Hf₃Mg₃N [No. 227], Hf–Mg antisite pair, charge: 0 | ML-r²SCAN | defect formation energy E_form of a closely spaced antisite pair 1.7 eV